Estimates for ideal, clean interfaces

With surrogate r²SCAN+rVV10, we obtain for pyrochlore Bi2Ru2O7(100) deposited on orthorhombic TiSi(110) a work of separation W_sep of 2.5 J/m2.

With surrogate r²SCAN+rVV10, we obtain for rhombohedral LiPb(10-11) deposited on cubic RbCaF3(100) (remark: this method failed a lab check: work of separation) a work of separation W_sep of 0.8 J/m2.

With surrogate r²SCAN+rVV10, we obtain for tetragonal AgAlSe2(101) deposited on 2H-AgAlO2(10-10) a work of separation W_sep of 1 J/m2.

With surrogate r²SCAN+rVV10, we obtain for rhombohedral Sb(0001) deposited on hexagonal CdS(0001)A (remark: this method failed a lab check: work of separation) a work of separation W_sep of 0.3 J/m2.